Estimated by a model fitted to DFT

hexagonal La2O3, mobile interstitial Cl in charge state +3 | surrogate r2SCAN | rate-limiting migration barrier: 1.55 eV
zinc-blende GaP, Si(Ga) diffusing via V(Ga) [-2] | estimated r2SCAN | migration enthalpy: 2.55 eV